Approximate values: calculated results with some random noise added.

Property: migration energy for two-dimensional diffusion in the (0 0 1) plane; system: Pd migration by the interstitial mechanism in YOF (R-3m, rhombohedral, charge +2) (remark: In r2SCAN the search met a form with two or more host atoms on other elements' sites, 2.6 eV under the path's top; The r2SCAN search in 96 sites also met a path whose top is at only about 2.2 eV); approximate DFT-HSE06 value: about 3.06 eV.
The table lists the approximate DFT-r2SCAN ΔEm for 3D migration for diffusion of Y-site Mg via Y vacancies in bixbyite Y2O3 (Ia-3, 4- charge state) (remark: The guest and the vacancy have formal charges of one sign, so they may repel, and be kept together only by the definition) as about 2.4 eV.
For the ΔEm for 3D migration for diffusion of O-site N via O vacancies in corundum Al2O3 (R-3c, 1- charge state) (remark: At the highest saddle the closed shell isn't the lowest electronic state), the approximate DFT-HSE06 value is 4.8 eV.
With exchange and correlation described by approximate DFT-r2SCAN, the ΔEm for 3D migration for diffusion of Si-site As via Si vacancies in 3C-SiC (F-43m, neutral charge state, unpaired electrons: 1) is 4.93 eV.
Approximate DFT-r2SCAN predicts the ΔEm for 3D migration for Zn migration by the vacancy mechanism in CaF2 (Fm-3m, fluorite-type, on Ca's site, paired with a vacancy of Ca, charge -2) to be 1.40 eV.
The migration energy for two-dimensional diffusion in the (0 0 1) plane that approximate DFT-r2SCAN assigns to diffusion of O-site C via O vacancies in wurtzite BeO (P63mc, neutral charge state) is about 2.8 eV.
Here the migration energy for two-dimensional diffusion in the (0 0 1) plane for interstitial Na diffusion in 4H-SiC (P63mc, 1+ charge state) is given by approximate DFT-HSE06 as about 3.3 eV.
We consider vanadium migration by the interstitial mechanism in SiGe (F-43m, ordered zinc-blende, charge +2, unpaired electrons: 3), for which the approximate DFT-r2SCAN ΔEm for 3D migration is 1.08 eV.
The approximate DFT-r2SCAN functional places the migration energy for two-dimensional diffusion in the (0 0 1) plane for B migration by the interstitial mechanism in InGaAs2 (P-4m2, ordered zinc-blende, charge +1) at about 0.96 eV.
We consider diffusion of Si-site S via Si vacancies in diamond-cubic Si (Fd-3m, 1+ charge state, unpaired electrons: 1) (remark: The lowest form's or the saddle's largest moves, in the smaller cell and then in HSE06, add up to over 0.8 Å, so HSE06's value is less sure), for which the approximate DFT-r2SCAN ΔEm for 3D migration is about 2.2 eV.
